Approximate values: calculated results with some random noise added.

With approximate r²SCAN, the ΔE for impurity transfer (bulk Si → bulk Si0.5Ge0.5) for sulfur occupying Ge or Si lattice sites at the interface of Si0.5Ge0.5 on (110)-oriented silicon (1.19×10¹⁴ per cm²) (remark: the alloy is an ordered stand-in) is -0.01 eV.
Approximate HSE puts the E_bind (positive if bound) for neutral pair from neutral constituents for Ag substituting for Zn adjacent to an O-site vacancy in zinc monoxide at about 2.30 eV.
With exchange and correlation described by approximate r²SCAN, the segregation energy normalized by the number of defects for a Σ11(113) rhodium boundary with its compressed lattice site occupied by P solute is about -0.6 eV.
For a substitutional Al atom adjacent to a substitutional B atom in diamond (carbon), the (+/0) charge transition level above the VBM expected from approximate HSE is about 0.1 eV.
Our approximate r²SCAN estimate of the work of separation with slabs frozen at the interface geometry for the Hf3Al/amorphous SiO2 interface (remark: a learned potential made the glass) is 3.1 J m⁻².
Our approximate r2SCAN+rVV10 with HSE06 band edges estimate of the hole barrier from Li2Te into HfO2 for the Fm-3m Li2Te(110)/Pca21 HfO2(110) interface is 3.53 eV.
If you need the energy for Ga-site substitution in the second GaAs atomic layer with respect to the main interfacial site for substitutional Sc on the Al or Ga site at the Al0.5Ga0.5As/GaAs(001) heterointerface (1.56×10¹⁴ per cm²), approximate r²SCAN gives 0.08 eV.
